Surrogate-model predictions

With estimated HSE, we obtain for a hafnium–zirconium defect pair (HfGa–ZrGa) in wurtzite gallium nitride a pairing energy (energy cost of separating the pair) for (Hf_Ga–Zr_Ga)⁺ from Hf_Ga⁺ + Zr_Ga⁺ + e⁻ of -0.19 eV.